Estimates, from a fitted model

# ML-estimated band gap [eV]; ML-estimated formation enthalpy [eV/at.]
CeBrO, 3.09 -3.3
Lu0.4Eu0.6VO4, 3.28 -3.1
SnAg2MgS4 [No. 121], 2.09 -0.65
La2CdSe4, 1.92 -1.8
Ca1.9Tm2.1Bi3, 0.15 -1.0
B3PtAs3, 1.19 -0.17
Be2GeSe4, 2.09 -0.68
K0.7Na1.3S, 2.90 -1.3
Al0.1Cd0.9Sb0.31Te0.69, 1.10 -0.40
LiIn0.98Fe0.02O2, 3.64 -2.0
Na2KAsS4, 3.14 -1.0
Bi2MgO4, 2.84 -1.7
Pr3Mn2NbO9, 2.17 -3.2
STiNb2O10, 3.12 -2.5
Cs0.3Rb0.7CaF3, 10.71 -3.7
TmP2BiO8, 4.38 -2.6